# A fitted model's guesses for materials that may not exist (not simulated directly)

[ML-DFT (r2SCAN)] KNbN2 (space group R-3m, no. 166), (10-11) slab: half the trace of the surface stress tensor (tensile positive) = 0.12 N/m